Neural-network predictions for materials that may not exist (not first-principles results).

With ML-DFT (r2SCAN), we obtain for a film of MoPt2Si3 on CdZnTe2(110) an interfacial energy of 0.92 J/m².
Calculations on a film of RhTe on AlGaN2(0001) with ML-DFT (r2SCAN) yield an interfacial energy of 1.45 J/m².
With ML-DFT (r2SCAN), we obtain for a film of NiZn on InGaP2(001) an interfacial energy of 0.61 J/m².
Calculations on a film of CoSi2 on CdTe(110) with ML-DFT (r2SCAN) yield an interfacial energy of 1.57 J/m².
Calculations on a film of TiRe on GaN(10-10) with ML-DFT (r2SCAN) yield an interfacial energy of 0.98 J/m².
Calculations on a film of TiZn3 on diamond(100) with ML-DFT (r2SCAN) yield an interfacial energy of 3.36 J/m².
Calculations on ZrRuSi on Ga2AsSb(001) with ML-DFT (r2SCAN) yield an interfacial energy of 0.74 J/m².
Calculations on Mo2B on N-terminated diamond(001) with ML-DFT (r2SCAN) yield an interfacial energy of 3.39 J/m².
Calculations on a film of GdSi2 on Ga2AsSb(110) with ML-DFT (r2SCAN) yield an interfacial energy of -0.23 J/m².
Calculations on MoSi2 on ZnS(110) with ML-DFT (r2SCAN) yield an interfacial energy of 1.95 J/m².
Calculations on a film of CoAl on 4H-SiC(0001) with ML-DFT (r2SCAN) yield an interfacial energy of 1.70 J/m².
With ML-DFT (r2SCAN), we obtain for a film of YPd3 on Si(111), with segregated P an interfacial energy of -0.08 J/m².